The numbers that follow are not calculations or measurements: all are machine-learned estimates of what the specified method would give. Some random noise has been added.

We report the surrogate hybrid DFT (HSE06) E_bind (positive = bound) for neutral pair from neutral constituents for the vacancy–selenium complex (V_{Si}–Se_{Si}) in zinc-blende SiGe (F-43m, chemically ordered alloy) as 2.4 eV.
We report the surrogate hybrid DFT (HSE06) sequential binding energy (energy with which the preformed neutral cluster holds one further neutral interstitial) for a cluster of four Te substituted next to a vacancy in diamond cubic Si (Fd-3m) after capturing one molybdenum atom in an interstitial position as 0.73 eV.
For a system consisting of Ga$_\text{Ge}$–Fe$_\text{Si}$ in zinc-blende Si$_{0.5}$Ge$_{0.5}$ (F$\bar{4}$3m, ordered alloy structure), the surrogate hybrid DFT (HSE06) E$_{bind}$ for neutral pair from neutral constituents (energy released on pairing) is 0.3 eV.
For reference, the surrogate DFT (r2SCAN) bulk-to-interface segregation energy for interstitial nickel at the plane of contact between K and SiGe(110) (remark: an idealized interface) is -1.32 eV.
[surrogate DFT (r2SCAN)] The best-site segregation energy (interface minus semiconductor interior) for the tantalum interstitial sitting between the Li (bcc) film and the Ge(111) surface (remark: an idealized interface) is about -2.4 eV.
The surrogate hybrid DFT (HSE06) number for the binding energy of the complex (isolated defects minus complex) for neutral pair from neutral constituents of Ag on Si's site next to Cd on Si's site in diamond cubic Si (Fd-3m) is 0.97 eV.
The pairing energy (isolated defects minus complex) for neutral defects for Nb on Ge's site next to P on Ge's site in diamond-cubic Ge (Fd-3m), according to surrogate hybrid DFT (HSE06), is 1.3 eV.
Within surrogate DFT (r2SCAN), the interface segregation energy (referenced to the dopant inside the semiconductor, negative if the best interface site attracts it) for oxygen at an interstitial site in the interfacial region of Nb₃Pt/Si(110) (remark: an idealized interface) comes to -0.39 eV.
